Estimates only: a machine-learned model predicted what each named method would give, and no value below is a calculation or measurement. Some random noise has been added.

Note on the interface between Pb(001) and MnP-type NiSi(111) containing 4.4e14 atoms/cm² of fluorine (remark: this method has passed no lab check, and failed one on pairs that react): separation energy per unit area (after relaxation, impurity kept on the side that minimizes the energy) with surrogate r2SCAN+rVV10 is 0.9 J/m2.
Checked the surrogate r2SCAN+rVV10 relaxed work of separation (cost per unit area of detaching the film, with the impurity on the more favourable face) for Ag(001) on Fe2P-type Pd2Si(11-21) with 4.7e14 atoms/cm² of titanium trapped beneath the film (remark: this method has passed no lab check, and failed one on pairs that react) and got 2.9 J/m2.
For Cr(110) bonded to antifluorite-type Na2O(111) with sulfur at 0.88 monolayer coverage in between (remark: not checked against measurements), the impurity-modified work of separation at the surrogate r2SCAN level of theory is 0.42 J/m2.
In surrogate r2SCAN+rVV10, the work of separation (relaxed, with the impurity staying on whichever surface gives the lower energy) associated with Ta(110) bonded to B-type pentoxide-type Ta2O5(100) with a sheet density of 1.0e15 boron atoms per cm² in between (remark: this method failed a lab check: a work of adhesion's change between two substrates) is 1.10 J/m2.
For the Ru(0001)-on-O-terminated delafossite-type PdCoO2(0001) interface carrying an amount of aluminum equivalent to 0.43 ML (remark: this method has passed no lab check, and failed one on pairs that react), the relaxed adhesion energy (work per area to split the interface, minimized over which surface keeps the impurity) at the surrogate r2SCAN+rVV10 level of theory is about 3.65 J/m2.
Surrogate r2SCAN predicts the work of separation for a film of Nb(110) on Zr-terminated orthorhombic perovskite-type CaZrO3(010) with sulfur at 10.1 atoms per nm² at the interface (remark: not checked against measurements) to be about 0.3 J/m2.
